Estimates, from a fitted model

ML-estimated Debye temperature [K]:
ZnGa2: 290
NaCo0.84Al0.16O2: 570
HgIr: 200
V20.4Ru1.425Fe4.275Ge3.9: 510
Lu2Si5F3 (P4/mnc): 360
CsGaCP2HO9 (P2_1/c): 360
BaCu2SrO2S2: 290
Li3Mn3Cu2Sb7O24: 470